Calculated results with some random noise added

{"compound": "polar orthorhombic HfO2", "space_group": "Pca2_1, orthorhombic", "system": "Sr on the Hf site complexed with Y on the Hf site", "method": "approximate HSE", "binding energy ((Sr_Hf–Y_Hf)[-] from Sr_Hf[0] + Y_Hf[-], energy released on pairing) [eV]": 0.22}